compound; symmetry; system; theory; remark; result
KBr(100) [Fm-3m]/PbS(110) [Fm-3m] heterostructure; -; -; ML-r2SCAN+rVV10 with HSE06 band edges; -; valence offset (film less substrate) -2.52 eV
Ga₉In₇Cd₃Te₁₅As₈; P-1, #2; -; ML-r2SCAN+rVV10; without LO-TO splitting; highest zone-center phonon 251 cm-1
P63/mmc Mo2GaC(0001) on Pnma Cd2GeAs4(001); -; -; ML-r2SCAN+rVV10 with HSE06 band edges; this method failed a lab check; electron barrier 0.60 eV
amorphous hafnium zirconium lanthanum oxide (Hf₀.₆₉Zr₀.₂La₀.₁₁O₁.₉₄₅); -; -; ML-r2SCAN with HSE06's shift; "a learned potential made the glass; this method failed a lab check"; predicted Tauc gap 5.35 eV
ScWN3; C2/c; -; an ML model of an optimally tuned hybrid with spin-orbit coupling; -; predicted band gap 3.06 eV
Ba3LaRu2O9; C2/c; Ba and La on each other's sites, charge: 0; ML-r²SCAN; -; energy to exchange two nearby atoms 1.76 eV
Pt₉Au₂Y₃; Immm, #71; -; ML-r²SCAN; -; formation energy -0.85 eV/atom
I-42d CuGaSe2(101) on P-3m1 Hf2N2S(0001); -; -; ML-r2SCAN+rVV10; this method failed a lab check; work of separation 0.59 J/m²